Approximate values: calculated results with some random noise added.

Note that the approximate HSE06 hybrid DFT metastable charge-state transition level (0/1−) under the CBM for the Al$_\text{Hf}$–Al$_\text{Hf}$ center in HZO (HfZrO$_{4}$) (Pc, ordered alloy) (remark: the host may rearrange around Al_Hf–Al_Hf(0)) is 3.75 eV.
If approximate HSE06 hybrid DFT is used for F on O's site next to interstitial O in alpha-Al2O3 (R-3c) (remark: the host may rearrange around F_O–O_i(+1); F_O–O_i(0) has rearranged away from the named sites), the resulting metastable charge-state transition level (1+/0) under the CBM is about 4.6 eV.
Our approximate HSE06 hybrid DFT estimate of the metastable charge-state transition level (3−/4−) under the CBM for the Vac$_\text{Sc}$–Mg$_\text{Sc}$ center in C-type scandia (remark: Mg_Sc–v_Sc(-4) may not be converged) is about 3.57 eV.
In the case of Ga on Al's site next to Ge on Al's site in wurtzite AlN (P63mc), the metastable charge-state transition level (1+/0) under the CBM from approximate HSE06 hybrid DFT is about 0.59 eV.
The approximate HSE06 hybrid DFT metastable charge-state transition level (0/1−) under the CBM for B on Be's site in wurtzite BeO (P63mc) is 2.61 eV.
